Machine-learning estimates, not calculations

HfO2 (Pca21), P migration by the interstitial mechanism, polar orthorhombic, charge +3 by ML-estimated DFT-r2SCAN -> migration barrier 1.41 eV